Surrogate-model predictions

NdHg(110) on top of ZrSe2(0001)
functional: surrogate r²SCAN+rVV10
remark: this method failed a lab check: work of separation
ideal work of separation: 1.23 J/m²

R-3m KErS2(10-14) on I4/mmm Ba2SnO4(001)
functional: surrogate r²SCAN+rVV10
ideal work of separation: 0.96 J/m²